# Machine-learning estimates for real and hypothetical materials (not simulated directly)

| compound | symmetry | case | theory | remark | result |
|---|---|---|---|---|---|
| amorphous 66.7SiO2-27.5MgO-5.8B2O3 (mol%) | - | - | ML-r²SCAN+rVV10 | a learned potential made the glass | Young's modulus 71 GPa |
| CaGeSe3 | Pnma | (001) surface | ML-DFT (r2SCAN) | - | ionization energy 6.0 eV |
| nickel monoaluminide (110) deposited on disilicon dinitride oxide (100) | - | - | ML-r²SCAN+rVV10 with HSE06 band edges | this method failed a lab check | electron barrier 3.9 eV |
| LaPtAl5 | P4/mmm | (110) surface | an ML model of the study of adsorption in HSE06+D4 (starting from r²SCAN's structures) | - | adsorption energy of OH by HSE06+D4 -1.9 eV |